Surrogate-model predictions

{"compound": "P63/mmc Re(10-10) on P-4m2 InGaP2(100) [zincblende (110)]", "method": "ML-predicted r²SCAN+rVV10", "remark": "this method failed a lab check: work of separation", "work of separation W_sep [J m⁻²]": 3.12}